ML estimates for real and hypothetical materials (not calculations)

formula & symmetry & theory & remark & result \\
\hline
CaSi & Cmcm & ML-DFT (r2SCAN) & - & average linear thermal expansion coefficient at 300 K 13.2 ppm/K \\
Mg$_2$La/GaAs(001) Schottky contact & - & ML-r2SCAN with HSE06 band edges & this method failed a lab check & n-SBH 0.28 eV \\
HfC(100) on AlN(10-10) & - & ML-r2SCAN+rVV10 with HSE06 band edges & this method failed a lab check & n-SBH 3.11 eV \\
1L Bi$_2$Te$_3$ supported on Pb(110) & - & ML-r2SCAN+rVV10 with HSE06 band edges & this method failed a lab check & n-SBH -0.77 eV \\